# A fitted model's guesses for known or invented materials (not calculations)

Cs2CaI3Br (#71) by ML-r2SCAN with spin–orbit coupling => conduction-band spin splitting 0.0 meV
Al4O3(AsO4)2 (P-1) by ML-r2SCAN with spin–orbit coupling => conduction-band spin splitting 0.0 meV
K4MnNiC4 (#65) by ML-r2SCAN with spin–orbit coupling => conduction-band spin splitting 0.0 meV
YInGa2Te6 (#15) by ML-r2SCAN with spin–orbit coupling => conduction-band spin splitting 0.0 meV
Ba2BrClF2 (#99) by ML-r2SCAN with spin–orbit coupling => conduction-band spin splitting 0.0 meV
Ba14Ge17P36 (#32) by ML-r2SCAN with spin–orbit coupling => conduction-band spin splitting 0.0 meV
LaIn3F12 (R-3c) by ML-r2SCAN with spin–orbit coupling => conduction-band spin splitting 0.0 meV
Cd15In4Cu6I16Cl24 (C2/m) by ML-r2SCAN with spin–orbit coupling => conduction-band spin splitting 0.0 meV
SrAg2GeSeS3 (#1) by ML-r2SCAN with spin–orbit coupling => conduction-band spin splitting 0.0 meV
CuAl3PN5 (P-1) by ML-r2SCAN with spin–orbit coupling => conduction-band spin splitting 0.0 meV
SrMgP2O7 (#2) by ML-r2SCAN with spin–orbit coupling => conduction-band spin splitting 0.0 meV
Rb6I5Cl (#12) by ML-r2SCAN with spin–orbit coupling => conduction-band spin splitting 0.0 meV
Ca3InP3 (#64) by ML-r2SCAN with spin–orbit coupling => conduction-band spin splitting 0.0 meV
Hf3P4 (#220) by ML-r2SCAN with spin–orbit coupling => conduction-band spin splitting 0.0 meV
Cs2GeCl5F (#107) by ML-r2SCAN with spin–orbit coupling => conduction-band spin splitting 0.0 meV
Ge4H4O4Br2 (#15) by ML-r2SCAN with spin–orbit coupling => conduction-band spin splitting 0.0 meV